* Sc3CoC4 on ZnSe(001): ML-r²SCAN with HSE06 band edges (remark: this method failed a lab check) φ<sub>Bp</sub> 1.70 eV
* ZrRu2 on Si(111), with segregated H: ML-r²SCAN with HSE06 band edges (remark: this method failed a lab check) φ<sub>Bp</sub> 0.66 eV
* YC<sub>2</sub> deposited on InP (110): ML-r²SCAN with HSE06 band edges (remark: this method failed a lab check) φ<sub>Bp</sub> 1.16 eV
* ScIn<sub>3</sub> deposited on Ge (110): ML-r²SCAN with HSE06 band edges (remark: this method failed a lab check) φ<sub>Bp</sub> 0.19 eV
* Be<sub>4</sub>B deposited on H-terminated diamond (111): ML-r²SCAN with HSE06 band edges (remark: this method failed a lab check) φ<sub>Bp</sub> 0.52 eV
* ZrZn deposited on InP (001): ML-r²SCAN with HSE06 band edges (remark: this method failed a lab check) φ<sub>Bp</sub> 1.06 eV
* V<sub>3</sub>Ir deposited on AlN (000-1): ML-r²SCAN with HSE06 band edges (remark: this method failed a lab check) φ<sub>Bp</sub> 3.39 eV
* YGa6 on InAs(110): ML-r²SCAN with HSE06 band edges (remark: this method failed a lab check) φ<sub>Bp</sub> 0.75 eV
* Pd2B on AlGaN2(0001): ML-r²SCAN with HSE06 band edges (remark: this method failed a lab check) φ<sub>Bp</sub> 2.21 eV
* PdCoO<sub>2</sub> deposited on AlGaN<sub>2</sub> (0001): ML-r²SCAN with HSE06 band edges (remark: this method failed a lab check) φ<sub>Bp</sub> 2.33 eV
* ScNiGa2 on ZnO(0001): ML-r²SCAN with HSE06 band edges (remark: this method failed a lab check) φ<sub>Bp</sub> 3.25 eV
* Ni<sub>2</sub>In deposited on InP (110): ML-r²SCAN with HSE06 band edges (remark: this method failed a lab check) φ<sub>Bp</sub> 0.97 eV
* Sc<sub>5</sub>Si<sub>3</sub> deposited on Si (001), with Be segregated at the interface: ML-r²SCAN with HSE06 band edges (remark: this method failed a lab check) φ<sub>Bp</sub> 0.90 eV
* TiFe deposited on InAlAs<sub>2</sub> (110): ML-r²SCAN with HSE06 band edges (remark: this method failed a lab check) φ<sub>Bp</sub> 0.99 eV
* RhGe deposited on AlGaAs<sub>2</sub> (001): ML-r²SCAN with HSE06 band edges (remark: this method failed a lab check) φ<sub>Bp</sub> 0.75 eV
* Pd2B on Ge(110): ML-r²SCAN with HSE06 band edges (remark: this method failed a lab check) φ<sub>Bp</sub> 0.05 eV